ML estimates for possibly hypothetical materials (not simulated directly).

Compound, Theory, Unrelaxed work of separation W_sep [J m-2]
Mg(10-10)/SnS monolayer contact, ML-r²SCAN+rVV10, 0.66
Zn(0001)/MoS₂ monolayer contact, ML-r²SCAN+rVV10, 0.47
monolayer α-In2Se3 (octahedral In down) on Nb(110), ML-r²SCAN+rVV10, 5.91
Rh(100)/ZrSe₂ monolayer contact, ML-r²SCAN+rVV10, 1.70
AuAl₂(111)/GaTe monolayer contact, ML-r²SCAN+rVV10, 0.44
PtTe₂/phosphorene monolayer contact, ML-r²SCAN+rVV10, 0.33
monolayer WS2 on Cr(110), ML-r²SCAN+rVV10, 1.73
monolayer MoS2 on 1T-TaS2, ML-r²SCAN+rVV10, 0.31